Compound & Space group & Theory & Modulus of rigidity (G) [GPa] \\
\hline
Bi2P2S3 & R-3m & ML-r²SCAN+rVV10 & 20 \\
Zr2TiSi2 & Pmm2 & ML-DFT (r2SCAN) & 97 \\
CsMnTe4 & P21/c & ML-r²SCAN+rVV10 & 9 \\
ZrPdGa2Te4 & I-42m & ML-r²SCAN+rVV10 & 11 \\
CoTi5Rh4 & P4/mmm & ML-DFT (r2SCAN) & 58 \\
Sc8Ti3Co6Pt7 & Cmmm & ML-DFT (r2SCAN) & 64 \\
Pt3Bi4Te2 & P3 & ML-r²SCAN+rVV10 & 28 \\
DyTeWClO6 & C2/m & ML-DFT (r2SCAN) & 26 \\
Y10Si3Pd2 & Aea2 & ML-DFT (LDA) & 33 \\
CsCl-type KF & - & ML-DFT (r2SCAN) & 21 \\
La2In3Ga3O12 & P21/c & ML-DFT (r2SCAN) & 59 \\
Be3GeSb2S2 & P21/c & ML-DFT (r2SCAN) & 48 \\